* TaCrCa₂O₆ (P2₁/m): ML-r²SCAN+U mean sound speed 4.67 km/s
* Sr₂Si₂BiAs (P-6m2): ML-r²SCAN+rVV10 mean sound speed 2.24 km/s
* Y4PdAg3 (P4/mmm): ML-DFT (r2SCAN) mean sound speed 2.30 km/s
* La3Al3C2O5 (P63/mmc): ML-DFT (r2SCAN) mean sound speed 4.49 km/s
* Al₂Au₅V (P-4m2): ML-DFT (r2SCAN) mean sound speed 1.78 km/s
* ZrK₃SeBrF₄ (I4mm): ML-DFT (r2SCAN) mean sound speed 2.14 km/s
* CaLaSi2 (Pmmn): ML-DFT (r2SCAN) mean sound speed 3.68 km/s
* K₃DyP₂O₈ (P2₁/m): ML-DFT (r2SCAN) mean sound speed 3.25 km/s
* ordered LaPt₂Sn₀.₅Ge₁.₅ (P-4m2): ML-DFT (r2SCAN) mean sound speed 1.88 km/s
* CuPdTi (I4mm): ML-DFT (r2SCAN) mean sound speed 2.89 km/s
* Pd₁₂Ba₂Ge₇ (P-6): ML-DFT (r2SCAN) mean sound speed 2.14 km/s
* HfNi₂ (Pnma): ML-DFT (r2SCAN) mean sound speed 2.39 km/s